Predictions of a model fitted to DFT for known or invented materials.

With ML-r2SCAN+rVV10, we obtain for BaZn2Si2Sn2 (space group No. 147) a shear modulus of 28 GPa.